Estimates, from a fitted model

Columns: ML-estimated elastic constant C33 [GPa]; ML-estimated Debye temperature [kelvins]; ML-estimated modulus of rigidity [GPa]
OsC is 800 460 200
tetragonal Ba<sub>3</sub>Tb<sub>2</sub>O<sub>5</sub>Br<sub>2</sub> (I4/mmm) is 80 262 32
Cu3AsBr3 is 52 178 13
TmV<sub>0.5</sub>P<sub>0.5</sub>O<sub>4</sub> is 320 443 60
rhombohedral Hf<sub>3</sub>Sb<sub>4</sub> (R-3m) is 170 244 49